A fitted model's guesses for known or invented materials (not calculations).

Within ML-r2SCAN with HSE06 band edges, a hydrogen interstitial (H(i)) in BaHf(BO3)2 (R-3c) (in the growth environment that most promotes this defect) (remark: further charges may be stable) is found to have a midgap formation energy of 1.57 eV. Carbon replacing arsenic (CAs) in Ca5Al2As6 (Pbam) (in the growth environment that most promotes this defect) was studied in ML-r2SCAN with HSE06 band edges (remark: further charges may be stable), where its midgap formation energy equals 2.68 eV. Manganese replacing germanium (MnGe) in GePoO4 (I4_1/amd) was studied in an ML model of the study of a defect (r2SCAN, against HSE06's band edges) (remark: further charges may be stable), where its E_f(defect) at EF = (EV + EC)/2 for the most favorable chemical potentials equals 0.53 eV. Within ML-r2SCAN+rVV10 with HSE06 band edges, a vacant arsenic site (VAs) in Cs4MgIn2As4 (Pccm) (in the growth environment that most promotes this defect) (remark: further charges may be stable) is found to have a midgap formation energy of 0.81 eV. Within ML-r2SCAN with HSE06 band edges, Hf on Li's site in Li4TaNb3O12 (R3) (in the growth that favours it most) (remark: further charges may be stable) is found to have a midgap formation energy of -2.35 eV. Within ML-r2SCAN+rVV10 with HSE06 band edges, interstitial H in CaZnSi2As4 (I-4) (in the growth that favours it most) (remark: further charges may be stable) is found to have a midgap formation energy of 1.24 eV. Within an ML model of the study of a defect (r2SCAN, against HSE06's band edges), interstitial H in InN (P63mc) (remark: further charges may be stable) is found to have an E_f(defect) at EF = (EV + EC)/2 for the most favorable chemical potentials of 0.17 eV. Within ML-r2SCAN with HSE06 band edges, germanium replacing arsenic (GeAs) in CaGa2As2 (R-3m) (in the growth environment that most promotes this defect) (remark: further charges may be stable) is found to have a midgap formation energy of -0.28 eV.